Properties predicted by machine learning for known or invented materials:

## BeGa$_{2}$Se (R3m)
ML-DD-RSH-CAM results
estimated band-gap energy: 0.59 eV

## MgHf$_{5}$S$_{10}$ (P$\bar{1}$)
ML-HSE06 results
estimated band-gap energy: 0.00 eV

## BaPbSe$_{3}$ (Ama2)
ML-G0W0 with spin-orbit coupling results
estimated band-gap energy: 1.08 eV

## Pd2GeSi (Pmn21)
ML-HSE06 results
estimated band-gap energy: 0.00 eV